compound & symmetry & method & hole effective mass [m_e] \\
\hline
MnHf(PO$_{4}$)$_{2}$ & P-3 & ML-r2SCAN & 11.9 \\